Provenance: each value below was estimated by a machine-learned model emulating the named method, and none was calculated or measured. Some random noise has been added.

ML-estimated r2SCAN+rVV10 predicts the relaxed interfacial work of separation for Rh(001) on spinel-type MgGa2O4(001) with a sheet density of 5.8e14 H atoms per cm² between them (remark: this method failed a lab check: a work of adhesion's change between two substrates) to be about 1.05 J/m2.
Q: What is the ML-estimated r2SCAN work of separation after relaxation for Sn(100) on NbN(001) (rock salt structure) with H at 1.30 monolayer coverage where the two meet (remark: not checked against measurements)? A: 0.4 J/m².
If you need the relaxed separation energy per unit area for Ag(001) on Ta-ended CuAl2-type Ta2B(001) with Cl at a dose of 1.0e15 cm^-2 between them (remark: this method has passed no lab check, and failed one on pairs that react), ML-estimated r2SCAN+rVV10 gives 0.54 J/m2.
System: the Cu(111)/Ti-ended Ti2SC(0001) (211 MAX structure) interface with an amount of H equivalent to 0.67 ML (remark: this method has passed no lab check, and failed one on pairs that react); functional: ML-estimated r2SCAN+rVV10; relaxed film-substrate work of separation: 2.2 J/m2.
The ML-estimated r2SCAN+rVV10 value of the work of separation for CuAu(101) on C54-type TiSi2(111) with 8.9e14 atoms/cm² of N trapped beneath the film (remark: this method has passed no lab check, and failed one on pairs that react) is 1.8 J/m2.
With ML-estimated r2SCAN+rVV10, the relaxed work of separation (cost per unit area of detaching the film, with the impurity on the more favourable face) for B-ended aluminium diboride-type VB2(0001) coated with Al(111), with N at 13.0 atoms per nm² at the boundary (remark: this method has passed no lab check, and failed one on pairs that react) is 1.42 J/m².
ML-estimated r2SCAN predicts the work of separation after relaxation for the In(101)/β-gallia-type Al2O3(100) boundary decorated with 7.7 atoms of Cl per square nanometre (remark: not checked against measurements) to be 0.2 J/m².
Within ML-estimated r2SCAN, the relaxed interfacial work of separation for the interface between Nb(110) and niobium monoxide-type NbO(110) containing 0.31 ML of B (remark: not checked against measurements) comes to about 3.6 J/m2.
Using ML-estimated r2SCAN+rVV10, we find that the relaxed adhesion energy (work per area to split the interface, minimized over which surface keeps the impurity) for Ir(111) on Sr2TiO4(001) (K2NiF4 structure) with S impurities at 8.7e14 cm⁻² trapped beneath the film (remark: this method failed a lab check: a work of adhesion's change between two substrates) is 0.8 J/m².
Next is the Pd(111)-on-BeAl2O4(100) (olivine structure) interface carrying 4.1 atoms of C per square nanometre (remark: not checked against measurements), where ML-estimated r2SCAN puts the relaxed film-substrate work of separation at 1.3 J/m².
For TiN(001) on Si-ended A15-type V3Si(111) with H at 11.5 atoms per nm² between them (remark: this method has passed no lab check, and failed one on pairs that react), we find the ML-estimated r2SCAN+rVV10 work of separation (relaxed separated slabs minus the joined interface, per unit area, with the impurity on its preferred side) to be 1.42 J/m2.
The ML-estimated r2SCAN+rVV10 relaxed adhesion energy (work per area to split the interface, minimized over which surface keeps the impurity) for the In(101)/Ta-ended TaB2(0001) (aluminium diboride structure) interface after the addition of S impurities at 5.4e14 cm⁻² (remark: this method has passed no lab check, and failed one on pairs that react) is about 1.17 J/m².
